Approximate values: calculated results with some random noise added.

Approximate HSE | the F_i–O_i complex in 4H-SiC | binding energy for neutral defects (energy released on pairing) | about 1.59 eV
Within approximate HSE, the binding energy for neutral defects (energy released on pairing) for the O_Se–Ta_W complex in 2H-WSe2 comes to 0.8 eV.
For the As_N–Li_i complex in wurtzite GaN (P63mc, hexagonal), approximate HSE gives the binding energy for neutral defects (energy released on pairing) as about 0.4 eV.
Turning to the P_Ge–v_Si complex in zincblende Si0.5Ge0.5 (an ordered alloy), the approximate HSE binding energy for neutral defects (energy released on pairing) amounts to 1.91 eV.
The approximate HSE value of the binding energy for neutral defects (energy released on pairing) for the La_Hf–Li_i complex in baddeleyite-type HfO2 is about 5.0 eV.
As for the B_Si–Na_i complex in quartz (SiO2) (P3221, trigonal), the binding energy for neutral defects (energy released on pairing) with approximate HSE comes out at 7.40 eV.
We consider the F_O–N_O complex in tetragonal SnO, for which the approximate HSE binding energy for neutral defects (energy released on pairing) is 0.57 eV.
For reference, the approximate HSE binding energy for neutral defects (energy released on pairing) for the N_O–v_O complex in A-La2O3 (remark: a level of N_O–v_O may be missing) is about 2.38 eV.
In the approximate HSE description of the Al_Si–O_N complex in sinoite (Si2N2O), the binding energy for neutral defects (energy released on pairing) is 5.54 eV.
The value we adopt for the approximate HSE binding energy for neutral defects (energy released on pairing) of the Mo_In–v_In complex in bixbyite In2O3 is about 4.01 eV.
At the approximate HSE level, the binding energy for neutral defects (energy released on pairing) for the Bi_Ge–P_Ge complex in diamond-cubic Ge (Fd-3m, cubic) is 0.9 eV.
The approximate HSE data give the binding energy for neutral defects (energy released on pairing) for the F_i–F_i complex in cubic calcium fluoride CaF2 (Fm-3m, cubic) as about 0.1 eV.
[approximate HSE] The binding energy for neutral defects (energy released on pairing) for the Mg_In–H_i complex in zincblende InP (F-43m, cubic) is 1.94 eV.
Note on the N_P–S_P complex in zincblende GaP: binding energy for neutral defects (energy released on pairing) with approximate HSE is about 0.59 eV.
Property: binding energy for neutral defects (energy released on pairing); system: the B_Ga–In_Ga complex in wurtzite GaN; approximate HSE value: 0.13 eV.
Applied to the F_O–Mg_Zn complex in monoclinic indium gallium zinc oxide InGaZnO4 (P2/m, monoclinic, an ordered alloy), approximate HSE gives the binding energy for neutral defects (energy released on pairing) as about 0.0 eV.
